This document contains no calculations or measurements, only machine-learned estimates of what each named method would give. Some random noise has been added.

Entry for the Ru(0001)/Zr-terminated orthorhombic perovskite-type CaZrO₃(010) boundary decorated with an amount of F equivalent to 0.53 ML (remark: not checked against measurements): surrogate r²SCAN work of separation (relaxed, with the impurity staying on whichever surface gives the lower energy) = 1.39 J/m².
Density functional theory with surrogate r2SCAN+rVV10 puts the impurity-modified work of separation for Sb(0001) bonded to Ta-terminated ε-Fe2N-type Ta₂N(10-11) with N at 7.1 atoms per nm² in between (remark: this method has passed no lab check, and failed one on pairs that react) at 0.7 J/m².
System: an interface holding an amount of S equivalent to 0.55 ML between Ag(111) and Mn5Si3-type Ti₅Si₃(10-10) (remark: not checked against measurements); functional: surrogate r²SCAN; film-substrate work of separation (including relaxation, with the impurity remaining on the surface where it is more stable): 0.6 J/m².
Result for W(110)/rhombohedral perovskite-type LaAlO₃(10-14) with an amount of Si equivalent to 3/4 ML between film and substrate (remark: not checked against measurements), surrogate r²SCAN level, relaxed work of separation (cost per unit area of detaching the film, with the impurity on the more favourable face): 1.46 J/m².
Within surrogate r²SCAN, the work of adhesion (energy per area to part the interface into relaxed surfaces, leaving the impurity where the energy is lower) for RuAl(110) on MnP-type NiGe(011) with B at 0.55 monolayer coverage trapped beneath the film (remark: not checked against measurements) comes to 2.6 J/m².
As for an interface holding 8.3 atoms of N per square nanometre between AgMg(110) and rutile-type IrO₂(100) (remark: not checked against measurements), the relaxed separation energy per unit area with surrogate r²SCAN comes out at 2.3 J/m².
In surrogate r2SCAN+rVV10, the relaxed work of separation associated with Rh(001) on scheelite-type BaWO₄(001) with N at an areal density of 9.5 nm^-2 trapped beneath the film (remark: this method failed a lab check: a work of adhesion's change between two substrates) is about 0.32 J/m².
Our surrogate r²SCAN estimate of the interfacial work of separation (both surfaces relaxed, impurity retained by the one that binds it more strongly) for a film of Zn(0001) on C-terminated tungsten carbide-type WC(0001) with B at 5.9 atoms per nm² at the interface (remark: not checked against measurements) is 1.0 J/m².
When W(110) on WC-terminated ζ-Fe2N-type W₂C(110) with 11.3 Si atoms per square nanometre where the two meet (remark: this method has passed no lab check, and failed one on pairs that react) is treated with surrogate r2SCAN+rVV10, the interfacial work of separation is 3.64 J/m².
Method: surrogate r2SCAN+rVV10; property: separation energy per unit area (after relaxation, impurity kept on the side that minimizes the energy); structure: the interface between TiAl(101) and anti-rutile-type Ti₂N(101) containing an amount of C equivalent to 0.44 ML (remark: this method has passed no lab check, and failed one on pairs that react); value: 3.8 J/m².
The value we adopt for the surrogate r2SCAN+rVV10 relaxed separation work (lower of the values for leaving the impurity on the film or on the substrate) of the Pd(001)/ZrO₂(110) (polar orthorhombic hafnia type) stack with F impurities at 1.1e15 cm⁻² between the layers (remark: this method failed a lab check: a work of adhesion's change between two substrates) is 1.8 J/m².
Surrogate r²SCAN | Rh(111) in contact with lithium niobate-type LiTaO₃(10-10) across an interface containing 3.6e14 atoms/cm² of N (remark: not checked against measurements) | relaxed work of separation | 0.4 J/m²
